At the ML-r2SCAN+rVV10 level, monoclinic Ag<sub>5</sub>YBa<sub>2</sub>Se<sub>6</sub> (C2/m) shows a formation energy of -1.18 eV/atom.